Properties predicted by machine learning for materials that may not exist (not calculations):

When Cu2MnSe3Te in P21/c is calculated with ML-r2SCAN+rVV10, the absolute spin polarisation at the Fermi level is 29 %.
We ran ML-DFT (r2SCAN) on V2Ir in I4/mcm, no. 140 and found that its absolute spin polarisation at the Fermi level is 2 %.